Surrogate-model predictions

Si, (Ag_Si + S_Si) complex by ML-HSE06 (remark: shallow levels aren't counted) -> transition level above valence band (0/-1) 0.94 eV
monoclinic ordered Hf0.5Zr0.5O2 (Pc, monoclinic), (F_O + Co_i) complex, an ordered alloy by ML-HSE06 (remark: shallow levels aren't counted) -> transition level above valence band (+3/+2) 2.5 eV
monoclinic ZrO2 (P21/c), interstitial Fe next to interstitial O by ML-predicted HSE06 (remark: shallow levels aren't counted) -> transition level above valence band (+2/+1) 1.72 eV
2H-WS2, (N_S + Ti_W) complex by ML-predicted HSE06 (remark: shallow levels aren't counted) -> transition level above valence band (-1/-2) 0.9 eV
beta-Si3N4, (Be_Si + Be_Si) complex by surrogate HSE06 (remark: shallow levels aren't counted) -> transition level above valence band (-2/-3) 2.23 eV
low quartz (SiO2), (Ga_Si + Te_O) complex by ML-HSE06 (remark: shallow levels aren't counted) -> transition level above valence band (0/-1) 3.54 eV
2H-MoS2 (P63/mmc), Ag on Mo's site next to O on S's site by ML-estimated HSE06 (remark: shallow levels aren't counted) -> transition level above valence band (-1/-2) 0.94 eV
zinc-blende ZnS (F-43m, cubic), (Zr_Zn + V_Zn) complex by surrogate HSE06 (remark: shallow levels aren't counted) -> transition level above valence band (0/-1) 3.07 eV
α-Al2O3 (R-3c), B on Al's site next to a vacancy of Al by ML-HSE06 (remark: shallow levels aren't counted) -> transition level above valence band (+2/+1) 0.75 eV
β-Ga2O3, (Ca_Ga + Y_Ga) complex by estimated HSE06 (remark: shallow levels aren't counted) -> transition level above valence band (0/-1) 0.85 eV
C (Fd-3m), interstitial C next to interstitial Mn by estimated HSE06 (remark: shallow levels aren't counted) -> transition level above valence band (+2/+1) 0.64 eV
GaAs, (Fe_Ga + Fe_Ga) complex by surrogate HSE06 (remark: shallow levels aren't counted) -> transition level above valence band (0/-1) 0.6 eV
GaN, (Be_Ga + W_Ga) complex by surrogate HSE06 (remark: shallow levels aren't counted) -> transition level above valence band (+2/+1) 1.7 eV
ZnO, (Cd_Zn + Na_Zn) complex by ML-HSE06 (remark: shallow levels aren't counted) -> transition level above valence band (0/-1) 0.88 eV
rhombohedral perovskite AlLaO3, (Na_Al + Sr_Al) complex by surrogate HSE06 (remark: shallow levels aren't counted) -> transition level above valence band (+1/0) 0.83 eV
zinc-blende Si0.5Ge0.5 (F-43m, cubic), (Ag_Ge + Sn_Ge) complex, an ordered alloy by ML-estimated HSE06 (remark: shallow levels aren't counted) -> transition level above valence band (0/-1) 0.45 eV